ML-r2SCAN+rVV10 predicts that hexagonal Cr2AlC(0001) deposited on tetragonal Nb5Ge3(110) has a contact potential of 0.61 eV. ML-r2SCAN+U shifted to the HSE06 gap predicts that MgMnMoH3O7 [Cc] has a direct absorption at 589 nm of 0.0 per μm. ML-DFT (r2SCAN) predicts that AuNbRu10Sc8 [P-3m1] has an interband ε2 (1.25 eV) of 15.9. ML-DFT (r2SCAN) gives Ge6IrLa2Mn10Ni3 [C2] an elastic constant (C66) of 59.6 GPa.